{"compound": "amorphous Si78Mg12Ta10 oxide", "method": "an ML model of a learned potential", "density [g/cm³]": 2.79}
{"compound": "LaTiVO6", "space_group": "Pna21, No. 33", "system": "T = 300 K", "method": "ML-r2SCAN+rVV10", "isotopically pure lattice thermal conductivity [W/(m K)]": 2.86}
{"compound": "ScCu3Ga2", "space_group": "P6/mmm", "method": "ML-r²SCAN", "bulk modulus [GPa]": 120}
{"compound": "Sr2AgCdRhBi (01-12) surface", "space_group": "P3m1, No. 156", "method": "ML-r2SCAN+rVV10", "surface energy [J/m²]": 0.83}
{"compound": "a-Ge8As5Sb9Se78", "method": "ML-r2SCAN+D3", "remark": "a learned potential made the glass", "formation energy [eV/atom]": -0.04}
{"compound": "monoclinic Ba2ZnO3(001) contacted by hexagonal MnAs(10-10)", "method": "ML-r2SCAN+rVV10 with HSE06 band edges", "remark": "this method failed a lab check", "electron barrier [eV]": 1.57}
{"compound": "junction between BaTiO3 and LaSc0.75Al0.25O3, pseudomorphic on SrTiO3(001)", "method": "an ML model of a dielectric-dependent hybrid + spin-orbit coupling", "remark": "this method failed a lab check", "hole barrier from the first layer into the second [eV]": 0.25}
{"compound": "amorphous P5Ga11Se84", "method": "ML-r2SCAN+rVV10", "remark": "a learned potential made the glass", "density [g/cm³]": 4.26}
{"compound": "CrRuB4 (001) surface", "space_group": "Pmma, No. 51", "method": "ML-RPBE", "adsorption energy of H by RPBE [eV]": -0.42}
{"compound": "a-Ca66H34 (2.288 g/cm3)", "method": "ML-r2SCAN+rVV10", "remark": "a learned potential made the glass", "formation energy [eV/atom]": -0.29}
{"compound": "Ti3Co2Ni", "space_group": "P4/mmm, No. 123", "method": "ML-r²SCAN", "shear modulus [GPa]": 69}
{"compound": "Sc2GeSe4", "space_group": "R-3m", "system": "Sc on Ge's site", "method": "ML-r2SCAN+rVV10 with HSE06 band edges", "remark": "further charges may be stable", "transition level above valence band (0/-1) [eV]": 1.41}